Estimates, from a fitted model

BaSe0.03Te1.97P4 features an ML-estimated lattice thermal conductivity κ_L of 1.82 W m⁻¹ K⁻¹.